Estimated by a model fitted to DFT

{"compound": "bixbyite In2O3", "system": "substitutional Cl on the O site directly beside an extra Fe atom between lattice sites", "method": "estimated HSE06", "remark": "shallow levels aren't counted", "thermodynamic +2/+1 level above the valence band [eV]": 2.08}
{"compound": "α-Al2O3", "system": "complex of substitutional Lu on the Al sublattice and a Co interstitial", "method": "ML-HSE06", "remark": "shallow levels aren't counted", "location of ε(0/-1) above the valence band edge [eV]": 7.01}